Neither calculated nor measured, every value below is a machine-learned model's estimate of what the named method would find. Some random noise has been added.

Method: ML-estimated HSE06; property: incremental interstitial binding energy; structure: a complex of one vacancy and four B on adjoining lattice sites in silicon after capturing the Al_i defect (remark: all defects neutral); value: 5.0 eV.
Turning to a complex of one vacancy and four Al on adjoining lattice sites in germanium with the Al_i defect attached, the ML-estimated HSE06 interstitial detachment energy (cost of moving the added interstitial far from the cluster, all species neutral) amounts to about 2.8 eV.
For a system consisting of the nearest-neighbour pair of the O_i defect and interstitial Co in SiGe (F-43m), the ML-estimated HSE06 association energy (energy released on pairing, with all species neutral) is 0.4 eV.
Applied to the defect in germanium made by adding an interstitial Na atom to a monovacancy with one Ga substituted in its first shell, ML-estimated HSE06 gives the interstitial binding energy (relative to the existing neutral cluster and a distant neutral interstitial, positive if bound) as 1.6 eV.
Estimated pair binding strength (energy by which the neutral pair lies below its separate neutral constituents) for SiGe with a single Ba atom replacing Ge sitting right next to the Hf-on-Ge substitution (ML-estimated HSE06): 0.65 eV.
Applied to Nb substituting for Ge directly beside Zr occupying one Ge site in Ge, ML-estimated HSE06 gives the neutral binding energy (referenced to the two isolated neutral defects, positive if pairing is favoured) as 1.94 eV.
If you need the defect-pair binding energy for one Li atom in an interstitial position adjacent to substitutional Sn on the Si site in SiGe (remark: all defects neutral), ML-estimated HSE06 gives 0.5 eV.
ML-estimated HSE06 puts the cumulative binding energy for the As2SV cluster in silicon (remark: all defects neutral) at 6.4 eV.
